As1 S2 Sb1 Se1 (Pnma), interstitial S | ML-r2SCAN with HSE06 band edges (remark: further charges may be stable) | (+/0) charge transition level above the VBM: 0.43 eV
amorphous In76Sn24 oxide | ML-r2SCAN+rVV10 (remark: a learned potential made the glass) | energy of formation: -1.77 eV per atom
CaAg/Si(111) stack, with segregated S | ML-r2SCAN with HSE06 band edges (remark: this method failed a lab check) | barrier height ΦBn: 0.52 eV
Ca1 Cd7 O8 (P3m1), temperature: 300 | ML-r2SCAN meta-GGA | Tr(κL)/3 of the isotopically pure material at 300 K (BTE, r2SCAN functional): 7.6 W/m-K
Ir1 Mg1 (Pm-3m) | ML-r2SCAN, quasi-harmonic to first order | direction-averaged linear expansion coefficient αL(300 K) computed with the r2SCAN functional: 9.9 ppm/K
Li6 Mn5 Pt8 Zn1(11-21) (P6/mmm) | ML-r2SCAN meta-GGA | work function: 3.89 eV
Ge1 N2 Ti4 (P-3m1) | ML-r2SCAN meta-GGA | estimated energy band gap: 0.00 eV
Ca2Ge2AsP3 (C2), Ca migration by the vacancy mechanism, charge: 2, path: the easiest | ML-r2SCAN on a learned potential's paths | E_mig: 0.57 eV
Co1 Li2 Sc8 Ti2 Zn4 (Cmc21) | ML-r2SCAN meta-GGA | bulk modulus K: 68 GPa
Ni(001) on LaInO3(010) (orthorhombic perovskite structure) | ML-r2SCAN+rVV10 with HSE06 band edges | barrier height ΦBn: 1.87 eV
amorphous SiO2/HfO2 interface modified by an oxide layer of 50 at.% Rb and 50 at.% Y on a cation basis | ML-r2SCAN meta-GGA (remark: a learned potential made the glass; this method failed a lab check; the HfO2 is largely crystalline) | threshold voltage shift: -1.264 V
strontium iron niobate (P21/c), Sr vacancy hopping, ion charge: 2, path: the easiest | ML-r2SCAN+U on a learned potential's paths | E_mig: 3.47 eV
MgO(100) with a Ti2O(01-11) overlayer | ML-r2SCAN+rVV10 with HSE06 band edges (remark: this method failed a lab check) | barrier height ΦBn: 2.13 eV
1L ZrNCl on a HfSiS electrode | ML-r2SCAN+rVV10 | unrelaxed interfacial cleavage energy: 0.24 J m⁻²
C2 Ta1 Y2 (I-4m2) | ML-GGA-PBEsol | ΔEf: -0.45 eV per atom
calcium niobium oxynitride (I4/mcm) | ML-r2SCAN meta-GGA | modulus of elasticity in shear: 113 GPa
non-crystalline Ti15Nb10.8Y6.9O67.3 | ML-r2SCAN+rVV10 (remark: a learned potential made the glass) | energy of formation: -3.28 eV per atom
monolayer α-In2Se3 (tetrahedral In down) on Ru(10-11) | ML-r2SCAN+rVV10 | unrelaxed interfacial cleavage energy: 4.20 J m⁻²
Mg8V15Ga15Cu12 (P-1) | ML-r2SCAN meta-GGA | ΔEf: -0.19 eV per atom
NaSbO3/PbHfO3 on PrScO3(001) | an ML model of a dielectric-dependent hybrid+SOC (remark: this method failed a lab check) | VBO (NaSbO3 relative to PbHfO3): -1.34 eV
As3 Ga1 Mg3 (Pnma), calculated at 300 K | ML-r2SCAN+rVV10 | isotopically pure κph: 1.69 W/m-K
amorphous Si20As16Ag27Te37 | ML-r2SCAN+rVV10 (remark: a learned potential made the glass) | energy of formation: 0.05 eV per atom
Ca3 N4 Si1 Sr1 (I41/a), Al replacing Si | ML-r2SCAN with HSE06 band edges (remark: further charges may be stable) | acceptor ionization energy (0/-): 0.65 eV
N2 Nb3(02-21) (R-3m) | ML-r2SCAN meta-GGA | work function: 3.51 eV
Be1 N4 Si2 Zn1 (I-4) | ML-r2SCAN meta-GGA | effective mass of electrons: 0.43 m_e
Cl20 Cs4 F10 Os5 Rb6 (P-1) | ML-r2SCAN+rVV10 | mh: 13.8 m_e
Ta (Im-3m), dilute Ag solute | ML-r2SCAN meta-GGA | heat of solution with respect to the pure elemental solute: 1.00 eV
Gd2 Se4 Zn1 (P-3m1) | ML-r2SCAN+rVV10 | modulus of elasticity in shear: 15.9 GPa
O4 Rb1 Sb1 Ti1(110) (Pbcm) | ML-r2SCAN meta-GGA | surface formation energy: 0.39 J m⁻²
As1 Bi1 Cd1 (I212121) | ML-r2SCAN+rVV10 | ΔEf: 0.00 eV per atom
Ni2 S6 Ti1 (C2/m) | ML-r2SCAN+rVV10 | bare plasma frequency ωpl: 1.22 eV
In2 Nb1 (Fddd) | ML-r2SCAN meta-GGA | room-temperature resistivity: 54 μΩ·cm